# Predictions of a model fitted to DFT for known or invented materials

[ML-r2SCAN+rVV10 with HSE06 band edges] BAs(111)B (F-43m)/ZnGa2O4(100) (Fd-3m), coincidence cell 2: band offset VBM(film) − VBM(substrate) = 3.90 eV
[ML-r2SCAN+rVV10 with HSE06 band edges] Ba3In2O6(001) (I4/mmm)/InSe(0001) (P6_3/mmc): band offset VBM(film) − VBM(substrate) = 0.29 eV
[ML-r2SCAN+rVV10 with HSE06 band edges] PtP2(100) (Pa-3)/TiNiSn(110) (F-43m): band offset VBM(film) − VBM(substrate) = -0.16 eV
[ML-r2SCAN+rVV10 with HSE06 band edges] Ba3P14(010) (P2_1/c)/InGaSb2(100) (P-4m2) [zincblende (110)]: band offset VBM(film) − VBM(substrate) = -1.58 eV
[ML-r2SCAN+rVV10 with HSE06 band edges] Nb2Se9(010) (P-1)/GaN(10-10) (P6_3mc): band offset VBM(film) − VBM(substrate) = 1.17 eV
[ML-r2SCAN+rVV10 with HSE06 band edges] SrF2(110) (Fm-3m)/PbS(110) (Fm-3m): band offset VBM(film) − VBM(substrate) = -5.11 eV
[ML-r2SCAN+rVV10 with HSE06 band edges] GdScO3(100) (Pnma)/ZnAl2Se4(100) (I-4) (remark: 4f levels left out): band offset VBM(film) − VBM(substrate) = -0.51 eV
[ML-r2SCAN+rVV10 with HSE06 band edges] SrMg2N2(10-11) (P-3m1)/ZnSnAs2(110) (I-42d): band offset VBM(film) − VBM(substrate) = -0.32 eV
[ML-r2SCAN+rVV10 with HSE06 band edges] Cu2CdGeSe4(001) (I-42m)/In4Te3(010) (Pnnm): band offset VBM(film) − VBM(substrate) = -0.56 eV
[ML-r2SCAN+rVV10 with HSE06 band edges] RbH(110) (Fm-3m)/ZnS(110) (F-43m): band offset VBM(film) − VBM(substrate) = -0.40 eV
[ML-r2SCAN+rVV10 with HSE06 band edges] Cu3AsS4(110) (Pmn2_1)/HoCuOTe(101) (P4/nmm) (remark: 4f levels left out): band offset VBM(film) − VBM(substrate) = -0.44 eV
[ML-r2SCAN+rVV10 with HSE06 band edges] BaS(100) (Fm-3m)/La2Zr2O7(110) (Fd-3m), coincidence cell 2: band offset VBM(film) − VBM(substrate) = 1.66 eV
[ML-r2SCAN+rVV10 with HSE06 band edges] P-3m1 BaMg2Bi2(0001) on P-1 HfZrO4(001) [baddeleyite (001)]: band offset VBM(film) − VBM(substrate) = 4.64 eV
[ML-r2SCAN+rVV10 with HSE06 band edges] Ba4Sb2O(001) (I4/mmm)/BeTe(111)B (F-43m): band offset VBM(film) − VBM(substrate) = 0.72 eV
[ML-r2SCAN+rVV10 with HSE06 band edges] NaHF2(01-12) (R-3m)/AlGaAs2(100) (P-4m2) [zincblende (110)]: band offset VBM(film) − VBM(substrate) = -6.49 eV
[ML-r2SCAN+rVV10 with HSE06 band edges] Si(100) (Fd-3m)/MoS2(0001) (R3m): band offset VBM(film) − VBM(substrate) = 0.23 eV
[ML-r2SCAN+rVV10 with HSE06 band edges] ZrSiO4(110) (I4_1/amd)/KNdTe2(10-14) (R-3m) (remark: 4f levels left out): band offset VBM(film) − VBM(substrate) = -4.30 eV
[ML-r2SCAN+rVV10 with HSE06 band edges] KPrO2(10-14) (R-3m)/Ge(111) (Fd-3m) (remark: 4f levels left out): band offset VBM(film) − VBM(substrate) = -2.83 eV
[ML-r2SCAN+rVV10 with HSE06 band edges] Fm-3m SrF2(110) on Fm-3m HfO2(111): band offset VBM(film) − VBM(substrate) = -2.58 eV
[ML-r2SCAN+rVV10 with HSE06 band edges] Fm-3m RaF2(110) on R-3m Bi2Te3(0001): band offset VBM(film) − VBM(substrate) = -2.95 eV
[ML-r2SCAN+rVV10 with HSE06 band edges] Cmc21 Ca3Ti2O7(100) on Fm-3m RbCl(100): band offset VBM(film) − VBM(substrate) = 1.87 eV
[ML-r2SCAN+rVV10 with HSE06 band edges] ZnS(100) (F-43m)/Bi2O2Te(112) (I4/mmm): band offset VBM(film) − VBM(substrate) = -0.88 eV
[ML-r2SCAN+rVV10 with HSE06 band edges] ZnSiAs2(110) (I-42d)/Mg2Sn(111) (Fm-3m): band offset VBM(film) − VBM(substrate) = -0.77 eV
[ML-r2SCAN+rVV10 with HSE06 band edges] BaTiO3(100) (Amm2)/GaN(111)A (F-43m): band offset VBM(film) − VBM(substrate) = -0.77 eV